# Neural-network predictions for real and hypothetical materials (not first-principles results)

With ML-r²SCAN+rVV10, we obtain for glassy Ga0.95Si0.05O1.29N0.16 (remark: a learned potential made the glass) a formation energy relative to the pure elements of -1.89 eV atom⁻¹. With ML-r²SCAN+rVV10, we obtain for B16H20CdO10 (P-1) an effective mass of holes of 10.0 m0. Calculations on amorphous La64Y22Al14 oxide with ML-r²SCAN+rVV10 (remark: a learned potential made the glass) yield a density ρ of 5.69 g/cm3. Calculations on the N self-interstitial (N_i) in CoSCN (R3m) with ML-r²SCAN with HSE06 band edges (remark: further charges may be stable) yield a (0/+1) level relative to the valence band maximum of 0.55 eV. Calculations on glassy Si75N21Mn4 (2.630 g/cm3) with ML-r²SCAN+rVV10 (remark: a learned potential made the glass) yield a formation energy relative to the pure elements of -0.17 eV atom⁻¹. Calculations on ZnNi4S8 (R3m) with ML-r²SCAN+U yield a B0 of 84 GPa. Calculations on the Al(111)/Y2Si2O7(111) (thortveitite type) interface with ML-r²SCAN+rVV10 (remark: this method failed a lab check) yield an interfacial cleavage energy of 0.83 J m⁻². Calculations on a dilute Si dopant in bcc Mo with ML-DFT-r2SCAN yield an enthalpy of solution from the pure element of -0.54 eV. Calculations on the Si1−xGex (x = 0.1875)/Ge interface, pseudomorphic on Si0.03125Ge0.96875(001) with ML-HSE06 + SOC (remark: this method failed a lab check) yield a valence-band edge of Si0.8125Ge0.1875 above that of Ge of -0.44 eV. Calculations on KSc6Zr2N9 (potassium scandium zirconium nitride) (P-3m1) with ML-DFT-r2SCAN yield an effective mass of holes of 0.65 m0. With ML-r²SCAN with HSE06 band edges, we obtain for C49-TiSi2 on SiGe(110) (remark: this method failed a lab check) an n-SBH of 0.64 eV. Calculations on the tetragonal CdSnAs2(100)/cubic ZnGa2O4(100) heterojunction with ML-r²SCAN+rVV10 with HSE06 band edges yield a valence-band edge of CdSnAs2 above that of ZnGa2O4 of 3.36 eV.